Properties predicted by machine learning (not first-principles results).

We ran ML-r2SCAN on Er3S4 (Cmmm, orthorhombic) (remark: 4f levels left out) and found that its estimated band gap is 0.00 eV. We ran ML-r²SCAN, from the Fermi surface on ordered Mg0.25Zn0.75Cu (P4/mmm, tetragonal) and found that its mean plasma frequency is 8.73 eV. We ran ML-r2SCAN on Be5O2N2 (P63/mmc) and found that its electron effective mass is 0.54 electron masses. We ran ML-r2SCAN on ZrV5C4 (C2/m) and found that its phonon-limited resistivity at 300 K is 75 μΩ cm. When amorphous Sb33Sn27Zn21Al19 oxide is calculated with ML-r2SCAN (remark: a learned potential made the glass), the static dielectric constant is 13.4. We ran ML-r²SCAN+rVV10 on La3Co5Si18N3 (P42/mmc) and found that its shear modulus is 88 GPa. When BeP2 (C2/c, monoclinic) is calculated with ML-r2SCAN, the hole mass is 0.42 m_e. When the interface of β-(AlxGa1−x)2O3 (x = 0.375) with β-Al1.5In0.25Ga0.25O3 grown on β-AlIn0.5Ga0.5O3(010) is calculated with an ML model of a dielectric-dependent hybrid + spin-orbit coupling (remark: this method failed a lab check), the hole barrier from the first layer into the second is 0.25 eV. We ran ML-r2SCAN on AcVN3 (P1, triclinic) and found that its hole mass is 1.63 m_e. We ran ML-r²SCAN+rVV10 on K3ScSb2 (Ibam, orthorhombic) and found that its estimated band gap is 1.32 eV. When the Mn impurity in Ag at T = 800 K is calculated with ML-r2SCAN, the free energy of segregation to grain boundaries is -0.01 eV. We ran ML-r2SCAN on Pd0.5Zr0.41Ti0.09 amorphous alloy (remark: a learned potential made the glass) and found that its density is 8.39 g/cm³. When Sc7Co2As3P2 (P-42m, tetragonal) is calculated with ML-r2SCAN, the estimated band gap is 0.00 eV. We ran ML-r2SCAN on a-B0.51W0.44Fe0.05 (remark: a learned potential made the glass) and found that its formation energy is 0.01 eV/atom. When Tm on Sn's site in ZrSnO4 (P-42m) (in the growth that favours it most) is calculated with ML-r²SCAN with HSE06 band edges (remark: further charges may be stable), the formation energy with Fermi level in mid gap is 0.83 eV. We ran ML-r²SCAN with HSE06 band edges on La on Ca's site in KCaF3 (Pnma) (in the growth that favours it most) (remark: further charges may be stable) and found that its formation energy with Fermi level in mid gap is -2.19 eV.